ML estimates for real and hypothetical materials

## V$_{2}$W$_{3}$O$_{14}$ (No. 1)
ML-r²SCAN and HSE06 results
electronic permittivity: 4.96

## uranyl fluoride (No. 62)
ML-HSE06 results
electronic permittivity: 2.94